Surrogate-model predictions

At the ML-estimated r²SCAN+rVV10 level, a cubic ScSb(100)/cubic Ge(110) junction (remark: this method failed a lab check: work of separation) shows a work of separation (WoS) of 1.1 J/m². According to ML-estimated r²SCAN+rVV10, a CrSi2-type TaGe2(0001)/B2 TbZn(111) junction has a work of separation (WoS) of 3.1 J/m². According to ML-estimated r²SCAN+rVV10, a B2 NdHg(111)/cubic Co2MnSi(111) junction has a work of separation (WoS) of 3.3 J/m². According to ML-estimated r²SCAN+rVV10, a tetragonal ZnSnAs2(101)/hexagonal MoSe2(0001) junction has a work of separation (WoS) of 0.3 J/m². According to ML-estimated r²SCAN+rVV10, NaTaO3(001) with a Na(110) overlayer (remark: this method failed a lab check: a work of adhesion's change between two substrates) has an interfacial cleavage energy of 0.8 J/m². At the ML-estimated r²SCAN+rVV10 level, F-43m BAs(100) on P-3m1 Ba3MgNb2O9(11-20) shows a work of separation (WoS) of 1.7 J/m². At the ML-estimated r²SCAN+rVV10 level, P-3m1 MgBe2N2(10-11) on I41/a CaWO4(001) shows a work of separation (WoS) of 0.6 J/m². According to ML-estimated r²SCAN+rVV10, a cubic CoSi2(111)/hexagonal La(0001) junction has a work of separation (WoS) of 3.7 J/m². At the ML-estimated r²SCAN+rVV10 level, Ta2O5(111) with a TiAl(101) overlayer (remark: this method failed a lab check: a work of adhesion's change between two substrates) shows an interfacial cleavage energy of 1.8 J/m². At the ML-estimated r²SCAN+rVV10 level, a tetragonal VNi3(112)/cubic AlP(110) junction (remark: this method failed a lab check: work of separation) shows a work of separation (WoS) of 2.7 J/m². According to ML-estimated r²SCAN+rVV10, a tetragonal W2B(001)/hexagonal Hf5Ge3(10-10) junction has a work of separation (WoS) of 4.9 J/m². According to ML-estimated r²SCAN+rVV10, an orthorhombic ScSi(010)/tetragonal CuInS2(110) junction (remark: this method failed a lab check: work of separation) has a work of separation (WoS) of 1.7 J/m². According to ML-estimated r²SCAN+rVV10, a cubic CoCr2O4(110)/cubic GaAs(110) junction has a work of separation (WoS) of 1.3 J/m². According to ML-estimated r²SCAN+rVV10, a tetragonal Hf3Si2(111)/α-Al(100) junction has a work of separation (WoS) of 3.2 J/m². According to ML-estimated r²SCAN+rVV10, a bct In(101)/orthorhombic FeAl3Si2(001) junction has a work of separation (WoS) of 1.8 J/m². According to ML-estimated r²SCAN+rVV10, a cubic CoSi(100)/hexagonal BaAg5(10-10) junction has a work of separation (WoS) of 1.9 J/m². At the ML-estimated r²SCAN+rVV10 level, a hexagonal NbN(10-10)/trigonal Co2AlSi2(01-11) junction shows a work of separation (WoS) of 2.2 J/m². At the ML-estimated r²SCAN+rVV10 level, a hexagonal WS2(0001)/cubic Cu3TaS4(110) junction shows a work of separation (WoS) of 0.4 J/m². According to ML-estimated r²SCAN+rVV10, an α-W(100)/monoclinic Ni3Sn4(001) junction has a work of separation (WoS) of 3.5 J/m². According to ML-estimated r²SCAN+rVV10, a trigonal Ni2In3(10-10)/α-Al(111) junction has a work of separation (WoS) of 2.4 J/m². According to ML-estimated r²SCAN+rVV10, Pnma SrY2O4(001) on P42/mmc PtS(101) has a work of separation (WoS) of 1.2 J/m². At the ML-estimated r²SCAN+rVV10 level, Pmmn Ag3Sn(001) on Pmn21 WTe2(001) shows a work of separation (WoS) of 0.6 J/m². At the ML-estimated r²SCAN+rVV10 level, an α-Ti3AlC2(0001)/rhombohedral B6As(0001) junction (remark: this method failed a lab check: work of separation) shows a work of separation (WoS) of 5.4 J/m². At the ML-estimated r²SCAN+rVV10 level, F-43m GaAs(100) on Pnma SrHfO3(101) shows a work of separation (WoS) of 1.3 J/m². At the ML-estimated r²SCAN+rVV10 level, a rhombohedral BiAlO3(11-20)/orthorhombic Rb2PtS2(001) junction shows a work of separation (WoS) of 0.9 J/m². According to ML-estimated r²SCAN+rVV10, I41md NbAs(001) on Cmcm CaAg(010) has a work of separation (WoS) of 2.1 J/m². At the ML-estimated r²SCAN+rVV10 level, a tetragonal NbRu(101)/cubic BP(100) junction (remark: this method failed a lab check: work of separation) shows a work of separation (WoS) of 4.2 J/m². At the ML-estimated r²SCAN+rVV10 level, a L12 TmIn3(100)/face-centered cubic Rh(111) junction shows a work of separation (WoS) of 3.7 J/m². According to ML-estimated r²SCAN+rVV10, a tetragonal VNi3(112)/rhombohedral La4Ti3O12(0001) junction (remark: this method failed a lab check: work of separation) has a work of separation (WoS) of 1.6 J/m². At the ML-estimated r²SCAN+rVV10 level, an A15 W(110)/α-Al(111) junction shows a work of separation (WoS) of 4.2 J/m². According to ML-estimated r²SCAN+rVV10, I4/mcm Ni2B(101) on P63/mcm Hf5Ge3(10-11) has a work of separation (WoS) of 4.3 J/m². According to ML-estimated r²SCAN+rVV10, a rhombohedral Sb(0001)/rhombohedral Ba3As2O8(0001) junction (remark: this method failed a lab check: work of separation) has a work of separation (WoS) of 0.2 J/m².